Surrogate-model predictions

4H-SiC, Bi on Si's site next to Pt on C's site | surrogate HSE06 | energy released by the reaction Bi_Si(+1) + Pt_C(+1) → Bi_Si–Pt_C(+2) 0.13 eV